Surrogate-model predictions

ML-r2SCAN+rVV10 gives the fcc Au (111)/cubic Laves phase PrPt2 (110) interface an interface separation energy of 2.65 J m-2.
ML-r2SCAN+rVV10 predicts that P-31c Ti6O(0001) on Cmcm SrSn(010) has an interface separation energy of 1.57 J m-2.
ML-r2SCAN+rVV10 gives the rock-salt MgO (100)/hexagonal SrCuAs (10-10) interface an interface separation energy of 0.65 J m-2.
ML-r2SCAN+rVV10 predicts that the orthorhombic NiGe (101)/cubic YIr2 (110) interface has an interface separation energy of 3.76 J m-2.
ML-r2SCAN+rVV10 predicts that Fm-3m SrS(100) on I-42d MgGeAs2(110) has an interface separation energy of 0.51 J m-2.
ML-r2SCAN+rVV10 gives the rhombohedral MoS2 (0001)/trigonal BaMg2P2 (0001) interface an interface separation energy of 0.43 J m-2.
ML-r2SCAN+rVV10 gives the tetragonal TiAlN2 (001) [rock salt (100)]/orthorhombic ScSi (010) interface an interface separation energy of 1.7 J m-2.
ML-r2SCAN+rVV10 gives the cubic LaCd (100)/A15 Nb3Au (100) interface an interface separation energy of 2.69 J m-2.
ML-r2SCAN+rVV10 gives the hexagonal NbN (10-10)/cubic LaS (100) interface an interface separation energy of 2.18 J m-2.
ML-r2SCAN+rVV10 predicts that the trigonal Ta2C (01-11)/fcc Al (110) interface has an interface separation energy of 3.13 J m-2.
ML-r2SCAN+rVV10 predicts that the hexagonal Ti (10-10)/hexagonal BeO (10-10) interface (remark: this method failed a lab check: work of separation) has an interface separation energy of 1.73 J m-2.
ML-r2SCAN+rVV10 gives the orthorhombic W2C (101)/D03 Fe3Si (111) interface an interface separation energy of 5.13 J m-2.